Values estimated by a neural network for materials that may not exist:

hexagonal Ti2AlC(0001)/rhombohedral BaTiO3(11-20) by ML-r²SCAN+rVV10 -> shortest nearest-neighbour distance across the interface 1.98 angstrom
hexagonal NbSe2(0001)/monoclinic HfZrO4(001) [ferroelectric hafnia (100)] by ML-r²SCAN+rVV10 -> shortest nearest-neighbour distance across the interface 3.06 angstrom
Cmcm BaZnOS(010) on R-3 CaSnF6(11-20) by ML-r²SCAN+rVV10 -> shortest nearest-neighbour distance across the interface 2.39 angstrom
tetragonal MoO2(001)/rhombohedral Fe2O3(10-11) by ML-r²SCAN+rVV10 -> shortest nearest-neighbour distance across the interface 1.89 angstrom
tetragonal NaMgAs(001)/cubic YN(100) by ML-r²SCAN+rVV10 -> shortest nearest-neighbour distance across the interface 2.39 angstrom
cubic Pt(111)/cubic NaH(100) by ML-r²SCAN+rVV10 -> shortest nearest-neighbour distance across the interface 1.74 angstrom
cubic NdTe(100)/cubic Ge(110), lattice match 2 by ML-r²SCAN+rVV10 -> shortest nearest-neighbour distance across the interface 2.90 angstrom
P63/mmc Hf(0001) on R-3m SnSb2Te4(0001) by ML-r²SCAN+rVV10 -> shortest nearest-neighbour distance across the interface 2.79 angstrom
I4/mmm Ba2ZnN2(101) on Pnma Sb2Se3(100), fit 2 by ML-r²SCAN+rVV10 -> shortest nearest-neighbour distance across the interface 3.12 angstrom
monoclinic Te2O5(100)/tetragonal CuGaSe2(101) by ML-r²SCAN+rVV10 -> shortest nearest-neighbour distance across the interface 1.82 angstrom
trigonal PtS2(0001)/rhombohedral CsICl2(01-12), lattice match 2 by ML-r²SCAN+rVV10 -> shortest nearest-neighbour distance across the interface 3.32 angstrom
orthorhombic HfGeTe4(010)/tetragonal MgSiAs2(001) by ML-r²SCAN+rVV10 -> shortest nearest-neighbour distance across the interface 2.60 angstrom
tetragonal Sr2ZnN2(001)/orthorhombic SrRuO3(101) by ML-r²SCAN+rVV10 -> shortest nearest-neighbour distance across the interface 2.00 angstrom
trigonal Mg3Sb2(0001)/orthorhombic ZnAs(010) by ML-r²SCAN+rVV10 -> shortest nearest-neighbour distance across the interface 2.55 angstrom
rhombohedral Pt3Te4(0001)/orthorhombic Pb3O4(110) by ML-r²SCAN+rVV10 -> shortest nearest-neighbour distance across the interface 3.21 angstrom
cubic TaC(100)/cubic Ni3Si(100), lattice match 4 by ML-r²SCAN+rVV10 -> shortest nearest-neighbour distance across the interface 1.93 angstrom